ML estimates for real and hypothetical materials.

Within ML-r2SCAN meta-GGA, a dilute Bi solute in Co (Im-3m) is found to have a solution energy referenced to the solute's elemental chemical potential of 2.67 eV. CdZn2I5 (#12) was studied in ML-r²SCAN+rVV10, where its bulk elastic modulus equals 14.2 GPa. Cu(001) on KBr(110) (rock salt structure) was studied in ML-r²SCAN+rVV10 (remark: this method failed a lab check), where its work of interfacial separation per unit area equals 0.49 J/m². ordered Zn0.5Cd0.5In2GeP4 (#15) was studied in ML-r2SCAN meta-GGA, where its modulus of rigidity equals 37.6 GPa.